- Al3AuPt2Zr3 (#189): ML-r²SCAN shear modulus of elasticity 71 GPa
- AgAlSnSe4 (I-4): ML-r²SCAN shear modulus of elasticity 15.9 GPa
- CoHf6Pd2Pt (#146): ML-r²SCAN shear modulus of elasticity 40.9 GPa
- F4RaSn (#129): ML-r2SCAN+rVV10 shear modulus of elasticity 18.0 GPa
- C15H18BrNO3 (P21): ML-r2SCAN+rVV10 shear modulus of elasticity 5.2 GPa
- CoP4Ti2V (#164): ML-r²SCAN shear modulus of elasticity 105 GPa
- FeCoRu4O6 (Pm): ML-r2SCAN+rVV10 shear modulus of elasticity 76 GPa
- HfMnSe3 (Pnma): ML-r²SCAN shear modulus of elasticity 25.8 GPa